Surrogate-model predictions for possibly hypothetical materials (not first-principles results)

## amorphous Se75La16Sc9 oxynitride with 28% N
ML-r2SCAN results
remark: a learned potential made the glass
energy of formation (E<sub>form</sub>): -1.6 eV per atom

## amorphous Si29Ga5Ge12Se54
ML-r²SCAN+D3 results
remark: a learned potential made the glass
energy of formation (E<sub>form</sub>): -0.3 eV per atom

## amorphous germanium-silicon-arsenic-tellurium (4 at.% Ge, 4 at.% Si, 3 at.% As and 89 at.% Te)
ML-r²SCAN+D3 results
remark: a learned potential made the glass
energy of formation (E<sub>form</sub>): 0.1 eV per atom

## amorphous Si14Se20Te66
ML-r²SCAN+D3 results
remark: a learned potential made the glass
energy of formation (E<sub>form</sub>): 0.0 eV per atom

## amorphous Ge21Si18Te16Se45
ML-r²SCAN+D3 results
remark: a learned potential made the glass
energy of formation (E<sub>form</sub>): -0.2 eV per atom

## a-Si<sub>28</sub>Ti<sub>7.5</sub>O<sub>51.6</sub>N<sub>12.9</sub>
ML-r2SCAN results
remark: a learned potential made the glass
energy of formation (E<sub>form</sub>): -2.5 eV per atom

## amorphous germanium-arsenic-tellurium-selenium (30 at.% Ge, 24 at.% As, 16 at.% Te and 30 at.% Se)
ML-r²SCAN+D3 results
remark: a learned potential made the glass
energy of formation (E<sub>form</sub>): 0.0 eV per atom

## amorphous Si53Al39Sc8 oxynitride with 7% N
ML-r2SCAN results
remark: a learned potential made the glass
energy of formation (E<sub>form</sub>): -2.9 eV per atom

## amorphous germanium-silicon-antimony-sulfur (8 at.% Ge, 15 at.% Si, 10 at.% Sb and 67 at.% S)
ML-r²SCAN+D3 results
remark: a learned potential made the glass
energy of formation (E<sub>form</sub>): -0.4 eV per atom

## amorphous Al61Mg30Ti9 oxynitride with 35% N
ML-r2SCAN results
remark: a learned potential made the glass
energy of formation (E<sub>form</sub>): -2.3 eV per atom

## a-Si<sub>18</sub>Al<sub>14.7</sub>Ti<sub>4</sub>O<sub>57.6</sub>N<sub>5.7</sub>
ML-r2SCAN results
remark: a learned potential made the glass
energy of formation (E<sub>form</sub>): -2.8 eV per atom

## amorphous gallium-germanium-tellurium-sulfur (26 at.% Ga, 7 at.% Ge, 45 at.% Te and 22 at.% S)
ML-r²SCAN+D3 results
remark: a learned potential made the glass
energy of formation (E<sub>form</sub>): -0.3 eV per atom